Q: What does ML-HSE06+SOC give for the interface of GaSb₀.₆₈₇₅As₀.₃₁₂₅ with AlSb₀.₈₇₅As₀.₁₂₅, pseudomorphic on InP(001) (remark: this method failed a lab check)?
A: The CBM of the second layer relative to the first layer is 0.24 eV.

Task: estimate the ML model of the study of adsorption in HSE06 (starting from r²SCAN+rVV10's structures) result for FeTc₉As₁₉Te (101) (space group Pm).
Answer: CO adsorption energy (HSE06) -1.59 eV

Task: estimate the ML-r²SCAN+rVV10 with HSE06 band edges result for rock salt-structured NaCl(110) covered by TiN(001).
Answer: n-type barrier height 1.59 eV

Task: estimate the ML-r²SCAN+U result for Be3NiO4 (space group I-42m).
Answer: hole effective mass 3.4 m₀

Q: What does ML-r²SCAN+rVV10 give for amorphous Si45Mn32B23 oxide (remark: a learned potential made the glass)?
A: The formation energy relative to the pure elements is -2.50 eV atom⁻¹.

Task: estimate the ML-r²SCAN and r²SCAN+rVV10 result for SiAlTe₂ (space group Ibam).
Answer: ε(0) 9.3

Q: What does ML-r2SCAN give for ordered CdTe₀.₅S₀.₅ (space group P3)?
A: The isotopically pure average lattice thermal conductivity at 300 K (r2SCAN, BTE) is 3.01 W/m-K.

Q: What does ML-r2SCAN give for Cu₂NiSnS₄ (copper nickel tin sulfide) (space group Fmm2)?
A: The predicted energy gap is 0.00 eV.

Q: What does ML-r²SCAN+rVV10 give for (Al₂O₃)₀.₂₈₃(HfO₂)₀.₅₅₁(La₂O₃)₀.₁₃(B₂O₃)₀.₀₃₆ glass (remark: a learned potential made the glass)?
A: The dens. is 6.43 g/cm3.

Q: What does ML-r²SCAN+rVV10 give for (SiO₂)₀.₈₁₇(P₂O₅)₀.₀₇₁(Al₂O₃)₀.₀₆₅(La₂O₃)₀.₀₄₇ glass (remark: a learned potential made the glass)?
A: The formation energy relative to the pure elements is -2.98 eV atom⁻¹.

Q: What does ML-r²SCAN+D3 give for Ge₁₃As₂₇Sb₂₄Se₃₆ glass (at.%) (remark: a learned potential made the glass)?
A: The energy of formation (E_form) is -0.05 eV atom⁻¹.

Q: What does ML-r2SCAN give for Ca₂Pd₈As (calcium palladium arsenide) (space group Amm2)?
A: The intrinsic resistivity at 300 K is 25.6 μΩ cm.